According to ML-r²SCAN+U, Ba4CuNi3Ge6O20 (space group #2) has a valence band DOS mass of 8.6 mₑ.